Properties predicted by machine learning for known or invented materials (not calculations).

1. Nd2MnMgAs2O2 [P-4m2], at 300 K: ML-r²SCAN median lifetime (heat carriers) 13.6 ps
2. AgCuCdVSe4 [P1], at 300 K: ML-r²SCAN+rVV10 median lifetime (heat carriers) 21.7 ps
3. BaZn(PO4)F2 [P21/c], at 300 K: ML-r²SCAN+U median lifetime (heat carriers) 4.2 ps
4. Ga4Sb3P [I-42m], at 300 K: ML-r²SCAN+rVV10 median lifetime (heat carriers) 115 ps
5. oxalic acid (C2H2O4) [Pbca], at 300 K: ML-r²SCAN+rVV10 median lifetime (heat carriers) 3.63 ps
6. PbHf3O8 [P1], at 300 K: ML-r²SCAN median lifetime (heat carriers) 12.9 ps
7. K2SrPuO6 [P-1], at 300 K: ML-r²SCAN median lifetime (heat carriers) 4.06 ps
8. Si3O4 [Pbcm], at 300 K: ML-r²SCAN+U median lifetime (heat carriers) 10.3 ps
9. Sb2Se2O [R-3m], at 300 K: ML-r²SCAN+rVV10 median lifetime (heat carriers) 5.8 ps
10. CeZr3O8 [P-1], at 300 K: ML-r²SCAN median lifetime (heat carriers) 3.91 ps
11. CaCuPt2O6 [C2/m], at 300 K: ML-r²SCAN+U median lifetime (heat carriers) 18.5 ps
12. RbB4CN3 [Ibam], at 300 K: ML-r²SCAN median lifetime (heat carriers) 2.48 ps
13. Ag2BeSiSe4 [I-42m], at 300 K: ML-r²SCAN+rVV10 median lifetime (heat carriers) 2.54 ps
14. Se2O3F2 [P-1], at 300 K: ML-r²SCAN+rVV10 median lifetime (heat carriers) 5.2 ps
15. Bi3Ga5S12 [Ia-3d], at 300 K: ML-r²SCAN median lifetime (heat carriers) 2.90 ps
16. Mg6MnO8 [Fm-3m], at 300 K: ML-r²SCAN+U median lifetime (heat carriers) 8.3 ps
17. Sr2VAs3 [C2/c], at 300 K: ML-r²SCAN median lifetime (heat carriers) 7.2 ps
18. Ca6AsP3S16 [P-3m1], at 300 K: ML-r²SCAN median lifetime (heat carriers) 3.38 ps
19. ICu2PS4 [I-42m], at 300 K: ML-r²SCAN median lifetime (heat carriers) 12.2 ps
20. Cs3Pr2Y2SiSe9 [Pnma], at 300 K: ML-r²SCAN+rVV10 median lifetime (heat carriers) 9.7 ps
21. MgBeAgBiSe4 [I-42m], at 300 K: ML-r²SCAN+rVV10 median lifetime (heat carriers) 6.0 ps
22. KCeO2 [I213], at 300 K: ML-r²SCAN+U median lifetime (heat carriers) 9.2 ps
23. C32H32N2O2 [I-4], at 300 K: ML-r²SCAN+rVV10 median lifetime (heat carriers) 5.6 ps
24. Li3Mn4Ga4CuS12 [P-3], at 300 K: ML-r²SCAN median lifetime (heat carriers) 20.6 ps